cubic ZrRh$_3$(110) contact on rhombohedral RbLuS$_2$(0001)
functional: ML-r²SCAN+rVV10 with HSE06 band edges
remark: this method failed a lab check
electron barrier height: 2.91 eV